ML estimates for real and hypothetical materials (not first-principles results).

crystal; symmetry; functional; plasma frequency [eV]
Sc4Mn3FeSn4; P-62m; ML-DFT-r2SCAN; 2.1
intermetallic Ca5Zn2Bi; I4/mcm, #140; ML-DFT-r2SCAN; 2.3
Zn15CdGaGe4Pt; C2, #5; ML-r2SCAN+rVV10; 4.1
intermetallic Y6Co5Au; Cmmm, #65; ML-DFT-r2SCAN; 3.4